Estimated by a model fitted to DFT

When P-3m1 CaCd2P2(0001) on Fm-3m ZrO2(111) is calculated with estimated r2SCAN+rVV10, the work of separation is 0.65 J/m².

We ran estimated r2SCAN+rVV10 on the hexagonal Ta2AlC (0001)/rutile IrO2 (100) interface and found that its work of separation is 5.51 J/m².

We ran estimated r2SCAN+rVV10 on the tetragonal ZnGeP2 (101)/cubic GaP (110) interface and found that its work of separation is 0.94 J/m².

We ran estimated r2SCAN+rVV10 on the hexagonal Hf (0001)/triclinic Nb2Se9 (010) interface (remark: this method failed a lab check: work of separation) and found that its work of separation is 3.3 J/m².

When the fcc Au (110)/trigonal Ti6O (10-10) interface is calculated with estimated r2SCAN+rVV10, the work of separation is 4.66 J/m².

We ran estimated r2SCAN+rVV10 on the cubic BaNbO3 (100)/orthorhombic Y3Ge5 (011) interface and found that its work of separation is 1.95 J/m².

When the cubic Ta3Al2C (100)/cubic KHgF3 (100) interface is calculated with estimated r2SCAN+rVV10 (remark: this method failed a lab check: work of separation), the work of separation is 4.22 J/m².

When Be (0001)/VB (101) is calculated with estimated r2SCAN+rVV10 (remark: this method has passed no lab check, and failed one on pairs that react), the work of separation is 3.64 J/m².

We ran estimated r2SCAN+rVV10 on the tetragonal BiOF (001)/PbFCl-type LaSF (001) interface and found that its work of separation is 0.44 J/m².

When Pm-3m Cu3Au(110) on 6H SiC(10-10) is calculated with estimated r2SCAN+rVV10 (remark: this method failed a lab check: work of separation), the work of separation is 3.04 J/m².

We ran estimated r2SCAN+rVV10 on Pm-3m TmAu(111) on Fd-3m SrPd2(111) and found that its work of separation is 2.27 J/m².

We ran estimated r2SCAN+rVV10 on the cubic ZrB12 (100)/fcc Rh (100) interface and found that its work of separation is 5.45 J/m².

When Cmcm ZrSi2(001) on I4/mcm CuAl2(101) is calculated with estimated r2SCAN+rVV10, the work of separation is 2.18 J/m².

When the bcc Mo (110)/tetragonal MgSiAs2 (110) interface is calculated with estimated r2SCAN+rVV10 (remark: this method failed a lab check: work of separation), the work of separation is 2.67 J/m².

We ran estimated r2SCAN+rVV10 on the cubic SrPd2 (110)/cubic GaAs (100) interface (remark: this method failed a lab check: work of separation) and found that its work of separation is 2.22 J/m².

When the β-BaO2H2 (001)/trigonal Er2O2Se (0001) interface is calculated with estimated r2SCAN+rVV10, the work of separation is 0.93 J/m².